# ML estimates for real and hypothetical materials (not calculations)

CaP2H4Se2O2 (C2/c)
functional: ML-r2SCAN+rVV10
electron effective mass: 0.97 electron masses

amorphous GeO1.71N0.19/Ge interface
functional: ML-r2SCAN with hybrid band edges
remark: a learned potential made the glass; this method failed a lab check
electron barrier: 1.20 eV

ZrRuSi/Ge(001) interface
functional: ML-r2SCAN with HSE06 band edges
remark: this method failed a lab check
electron barrier: 0.46 eV

SrBa2Ti2O7 (strontium barium titanium oxide) (P4_2/mnm)
functional: ML-r2SCAN
electron effective mass: 0.80 electron masses

KBr(100) deposited on KPrO2(10-14)
functional: ML-r2SCAN+rVV10 with HSE06 band edges
remark: 4f levels left out
valence offset (film less substrate): -1.32 eV

Na2S3 (sodium sulfide) (C2)
functional: ML-r2SCANh
estimated band gap: 2.23 eV

In0.75Ga0.25As0.1875P0.8125/In0.6875Al0.3125As on InP(001)
functional: ML-HSE06 with spin–orbit coupling
remark: this method failed a lab check
hole barrier from the first layer into the second: -0.18 eV

intermetallic Ba5La5MnRh (P4/mmm)
functional: ML-r2SCAN
bulk modulus: 16.1 GPa

amorphous Sc0.9Sn0.1O1.55 on monolayer WSe2
functional: ML-r2SCAN with hybrid band edges
remark: a learned potential made the glass; this method failed a lab check
electron barrier: 1.68 eV

PbTixGe1−xO3 (x = 0.5)/KxNa1−xSbO3 (x = 0.5) heterojunction, strained to SrTiO3 (001)
functional: an ML model of a dielectric-dependent hybrid with spin–orbit coupling
remark: this method failed a lab check
electron barrier from the first layer into the second: -2.29 eV

Tl2TiO5 (Pnma)
functional: ML-r2SCAN
electronic permittivity by r2SCAN: 6.54

Zn4Se3S (R3m), Ni on Zn's site, in the growth that favours it most
functional: ML-r2SCAN with HSE06 band edges
remark: further charges may be stable
formation energy with Fermi level in mid gap: 0.41 eV